Estimated by a model fitted to DFT

P4/nmm BiOCl(001)/I4̄ ZnGa₂Se₄(001) junction
functional: estimated r2SCAN+rVV10
work of separation (WoS): 0.52 J m-2

Fm3̄m Ag(111)/I4/mmm Sr₄As₂O(001) junction
functional: estimated r2SCAN+rVV10
remark: this method failed a lab check: work of separation
work of separation (WoS): 1.01 J m-2

Al₃Sc(111) deposited on Mo-ended SrMoO₃(001) (cubic perovskite structure)
functional: estimated r2SCAN+rVV10
remark: this method has passed no lab check, and failed one on pairs that react
interfacial cleavage energy: 2.23 J m-2

Pnma PdGe(101)/P4/mmm FePt(101) junction
functional: estimated r2SCAN+rVV10
work of separation (WoS): 3.23 J m-2

Pm3̄m ScPd₃(110)/R3̄c LaAlO₃(101̄4) junction
functional: estimated r2SCAN+rVV10
remark: this method failed a lab check: work of separation
work of separation (WoS): 1.92 J m-2

Fm3̄m Co₂FeAl(110)/F4̄3m BAs(110) junction
functional: estimated r2SCAN+rVV10
remark: this method failed a lab check: work of separation
work of separation (WoS): 2.53 J m-2

I4/mmm TiAl₃(101)/Pm3̄n Mo₃Ga(110) junction
functional: estimated r2SCAN+rVV10
work of separation (WoS): 4.72 J m-2

Pnma Ni3B(011) on I4/mcm Ba3SiO5(112)
functional: estimated r2SCAN+rVV10
remark: this method failed a lab check: work of separation
work of separation (WoS): 1.11 J m-2

P6₃/mmc GaS(0001)/I4/mmm Ba₃In₂O₆(001) junction
functional: estimated r2SCAN+rVV10
work of separation (WoS): 0.35 J m-2

P6̄2m Pd₂Si(112̄1)/Imm2 Cu₂SnTe₃(121) junction
functional: estimated r2SCAN+rVV10
work of separation (WoS): 1.39 J m-2

I4₁/amd YSi₂(001)/P6₃/mmc Pt₂Si₃(0001) junction
functional: estimated r2SCAN+rVV10
work of separation (WoS): 2.48 J m-2

P6₃/mmc Nb₂GaC(0001)/Fd3̄m YRh₂(100) junction
functional: estimated r2SCAN+rVV10
work of separation (WoS): 4.34 J m-2